# Neural-network predictions for known or invented materials (not first-principles results)

Formula; Space group; System; Theory; Remark; Result
Ti3SiN4; #221; -; ML-r²SCAN, from the Fermi surface; -; ⟨ωp⟩ 6.71 eV
Pb(111) deposited on WO3(010); -; -; ML-r²SCAN+rVV10 with HSE06 band edges; -; electron Schottky barrier 0.09 eV
AlSb/AlAsSb (Sb fraction 0.4375) (substrate: InAs(110)); -; -; ML-HSE06+SOC; this method failed a lab check; valence-band edge of AlSb above that of AlAs0.5625Sb0.4375 0.27 eV
Sr2Pb2TeSe3; #139; -; ML-r²SCAN+rVV10; -; heat of formation -1.46 eV/atom
Ca(111) on B-ended TiB2(0001) (aluminium diboride structure); -; -; ML-r²SCAN+rVV10; this method failed a lab check; interface separation energy 3.76 J m⁻²
Eu4InGe6Au; P-42m; (201) surface; ML-r2SCAN meta-GGA; -; E_vac − EF 3.71 eV
amorphous ZrO2-La2O3-SiO2 (molar ratio 54.3:23.5:22.2); -; -; ML-r²SCAN with HSE06's shift; "a learned potential made the glass; this method failed a lab check"; predicted band gap energy by the Tauc method 5.39 eV
AlSi2C2N; Pmn21; (010) surface, from the bulk band edges; ML-r2SCAN meta-GGA; -; E_vac − E_VBM 4.58 eV
monolayer WSSe (S side down)/Au(110) interface; -; -; ML-r²SCAN+rVV10 with HSE06 band edges; this method failed a lab check; electron Schottky barrier 0.48 eV
PaO2H; #131; -; ML-r²SCAN+rVV10; -; heat of formation -2.90 eV/atom
F-43m LiAlSi(110) on Cm ScAl3N4(010) [wurtzite (11-20)]; -; -; ML-r²SCAN+rVV10; this method failed a lab check; work of separation per unit area 1.39 J m⁻²
amorphous Te78Al22; -; -; ML-r²SCAN with HSE06's shift; "a learned potential made the glass; this method failed a lab check"; predicted band gap energy by the Tauc method 0.80 eV